- InSn₅ in P1̄, Va_Sn migration, path: the easiest: ML-r²SCAN on a learned potential's paths E_m 0.25 eV
- Bi₆MnSe₁₀ in R3̄m: ML-r²SCAN+rVV10 and PBEsol+U static k value 60.6